Neural-network predictions for possibly hypothetical materials

When the AgSbO3–KTaO3 heterointerface (substrate: AgNbO3(001)) is calculated with an ML model of a dielectric-dependent hybrid + spin-orbit coupling (remark: this method failed a lab check), the ΔE_c (KTaO3 relative to AgSbO3) is 2.06 eV. We ran an ML model of a dielectric-dependent hybrid + spin-orbit coupling on BaTiS3/Ba0.5Sr0.5TiO3 on K0.5Ag0.5TaO3(001) (remark: this method failed a lab check) and found that its ΔE_c (Ba0.5Sr0.5TiO3 relative to BaTiS3) is 0.35 eV.